A fitted model's guesses for real and hypothetical materials (not calculations)

Formula; Symmetry; System; Theory; Ionization potential (IP) [eV]
ZnGaAsS; R3m, no. 160; (11-20) face; ML-r2SCAN+rVV10; 5.5